A fitted model's guesses for materials that may not exist (not calculations)

compound & theory & remark & energy of formation [eV per atom] \\
\hline
amorphous As51Ge11S38 & ML-r2SCAN+D3 & a learned potential made the glass & 0.0 \\
Se41S31Si28 glass & ML-r2SCAN+D3 & a learned potential made the glass & -0.4 \\
TiO2-SiO2-Y2O3 glass (29.8 mol% SiO2 and 6.4 mol% Y2O3, balance TiO2) & ML-r2SCAN & a learned potential made the glass & -3.0 \\
Se54Ge35Ga11 glass & ML-r2SCAN+D3 & a learned potential made the glass & -0.3 \\
amorphous As59Mg26La15 oxynitride with 36% N & ML-r2SCAN & a learned potential made the glass & -1.8 \\
Se72Sb16Si12 glass & ML-r2SCAN+D3 & a learned potential made the glass & -0.2 \\
Si0.81Ta0.19OxNy glass (N/(N+O) = 0.37) & ML-r2SCAN & a learned potential made the glass & -2.1 \\
S64Sb19Ge17 glass & ML-r2SCAN+D3 & a learned potential made the glass & -0.3 \\
Ga2O3-SiO2-Sc2O3 glass (36.6 mol% Ga2O3 and 16 mol% Sc2O3, balance SiO2) & ML-r2SCAN & a learned potential made the glass & -2.8 \\
amorphous As40La34Y26 oxide & ML-r2SCAN & a learned potential made the glass & -3.0 \\
As42S41Ga9Si8 glass & ML-r2SCAN+D3 & a learned potential made the glass & -0.2 \\
Y2O3-doped SiO2 glass (11.7 mol% Y2O3) & ML-r2SCAN & a learned potential made the glass & -3.1 \\